Estimates, from a fitted model

ML-estimated bandgap [eV]
Rb3Y(BO3)2 (No. 58): 5.08
SmCd2InTe5 (samarium cadmium indium telluride): 1.12
FeHo(SeO3)3: 2.69
Ho3Mg0.5Si0.98Ge0.02Se7: 2.02
NdAlSn2O7 (neodymium aluminum tin oxide): 4.41
Ge0.98Si0.02S2: 3.50
Na2Si2Hg3Se8: 2.27
Sn3Ir1.8Rh0.2Se3 (tin iridium rhodium selenide): 0.48